Formula & Theory & Remark & Formation energy [eV/atom] \\
\hline
amorphous Co$_{62}$B$_{31}$Ga$_7$ & ML-DFT-r2SCAN & a learned potential made the glass & 0.0 \\
amorphous Al$_2$O$_3$–P$_2$O$_5$–Li$_2$O (47 mol% Al$_2$O$_3$, 33 mol% P$_2$O$_5$, 20 mol% Li$_2$O) & ML-r2SCAN+rVV10 & a learned potential made the glass & -2.9 \\
amorphous Y$_2$O$_3$–In$_2$O$_3$–Ta$_2$O$_5$ (42 mol% Y$_2$O$_3$, 30 mol% In$_2$O$_3$, 28 mol% Ta$_2$O$_5$) & ML-r2SCAN+rVV10 & a learned potential made the glass & -3.1 \\
amorphous HfO$_2$–Bi$_2$O$_3$–Al$_2$O$_3$ (71 mol% HfO$_2$, 15.5 mol% Bi$_2$O$_3$, 13.5 mol% Al$_2$O$_3$) & ML-r2SCAN+rVV10 & a learned potential made the glass & -3.1 \\
amorphous Co$_{37}$B$_{35}$Fe$_{28}$ & ML-DFT-r2SCAN & a learned potential made the glass & 0.0 \\
amorphous Te$_{48}$As$_{31}$Se$_{21}$ & ML-r2SCAN+rVV10 & a learned potential made the glass & 0.1 \\
amorphous Ti$_{38}$S$_{24}$Te$_{24}$Sb$_{14}$ & ML-r2SCAN+rVV10 & a learned potential made the glass & -0.7 \\
amorphous Ca$_{71}$Zr$_{19}$Ti$_6$Pd$_4$ & ML-DFT-r2SCAN & a learned potential made the glass & 0.1 \\
amorphous Se$_{49}$Ge$_{29}$Te$_{22}$ & ML-r2SCAN+rVV10 & a learned potential made the glass & -0.1 \\
amorphous Te$_{62}$S$_{21}$Sb$_{17}$ & ML-r2SCAN+rVV10 & a learned potential made the glass & 0.0 \\
amorphous Y$_2$O$_3$-Nb$_2$O$_5$ (molar ratio 96:4) & ML-r2SCAN+rVV10 & a learned potential made the glass & -3.8 \\
amorphous Fe$_{55}$Co$_{25}$Al$_{13}$Cu$_7$ & ML-DFT-r2SCAN & a learned potential made the glass & 0.0 \\
amorphous ZnO–WO$_3$–HfO$_2$ (60 mol% ZnO, 26 mol% WO$_3$, 14 mol% HfO$_2$) & ML-r2SCAN+rVV10 & a learned potential made the glass & -2.2 \\
amorphous S$_{87}$In$_{10}$As$_3$ & ML-r2SCAN+rVV10 & a learned potential made the glass & -0.1 \\
amorphous Ni3Se51Te46 & ML-r2SCAN+rVV10 & a learned potential made the glass & 0.1 \\
amorphous Te$_{51}$As$_{29}$Al$_{20}$ & ML-r2SCAN+rVV10 & a learned potential made the glass & -0.1 \\